{"formula": "1L-BiOCl contacted by Ru (11-20)", "xc": "ML-r2SCAN+rVV10", "unrelaxed work of separation [J/m²]": 0.87}
{"formula": "B0.95Si0.05O0.61N0.61 glass", "xc": "ML-r2SCAN+rVV10", "remark": "a learned potential made the glass", "Young's modulus [GPa]": 88}
{"formula": "Tl2Zn(MoO4)2·6H2O", "sg": "P2_1/c", "case": "(010) slab, from the bulk band edges", "xc": "ML-r²SCAN", "ionization potential [eV]": 6.84}
{"formula": "I4/mmm MoSi2(001) on Fm-3m CaO(100)", "xc": "ML-r2SCAN+rVV10 with HSE06 band edges", "remark": "this method failed a lab check", "electron barrier [eV]": 2.13}